ML estimates for possibly hypothetical materials:

Dy-Zn-Ag compound DyZnAg (P6$_3$mc)
functional: ML-r²SCAN
ħω_p (r²SCAN): 4.0 eV

TiS$_2$–ML WSSe (Se side down) interface
functional: ML-r²SCAN+rVV10
unrelaxed interfacial cleavage energy: 0.3 J/m²

calcium cadmium silicide (CaCdSi) (F$\bar{4}$3m)
functional: ML-r²SCAN+rVV10
predicted E$_g$: 0.4 eV

potassium neptunium magnesium sulfide (K$_4$NpMg$_3$S$_8$) (R$\bar{3}$m)
functional: ML-HSE06
predicted E$_g$: 2.0 eV